Predictions of a model fitted to DFT for known or invented materials:

## MgZr3Ag2Au (space group C2/m, #12)
ML-r²SCAN results
real dielectric function ε1(633 nm): -4.5

## GdTiGe (space group P4/nmm)
ML-r²SCAN results
real dielectric function ε1(633 nm): 8.7

## IrNi2Zn5 (space group I4/mmm, #139)
ML-r²SCAN results
real dielectric function ε1(633 nm): -6.8

## BeNi3MoRh2 (space group C2/m, #12)
ML-r²SCAN results
real dielectric function ε1(633 nm): -7.1

## SrCuIrAs2 (space group P4mm)
ML-r²SCAN results
real dielectric function ε1(633 nm): -4.2

## ScNiPd2Ga4 (space group R-3m, #166)
ML-r²SCAN results
real dielectric function ε1(633 nm): -1.5

## SrCuOTe (space group P6_3mc, #186)
ML-r²SCAN results
real dielectric function ε1(633 nm): 1.2

## BaGa2Al2 (space group P4/nmm)
ML-r²SCAN results
real dielectric function ε1(633 nm): 5.5

## In5Ru3 (space group P4/mmm)
ML-r²SCAN results
real dielectric function ε1(633 nm): 4.5

## CuAl13 (space group R3m)
ML-r²SCAN results
real dielectric function ε1(633 nm): -46.8

## Ba4Ca16Cr15Ru5 (space group Imm2)
ML-r²SCAN results
real dielectric function ε1(633 nm): -1.0

## BaNi2IrMn4 (space group R-3m, #166)
ML-r²SCAN results
real dielectric function ε1(633 nm): -1.5

## Ti2VGaN (space group P4/mmm, #123)
ML-r²SCAN results
real dielectric function ε1(633 nm): 8.5

## Ge3Au7 (space group C2/m, #12)
ML-r²SCAN results
real dielectric function ε1(633 nm): -17.3

## Cu8Si2B (space group C2/m)
ML-r²SCAN results
real dielectric function ε1(633 nm): -7.5

## Rh6SbZn5 (space group Cmmm, #65)
ML-r²SCAN results
real dielectric function ε1(633 nm): 1.1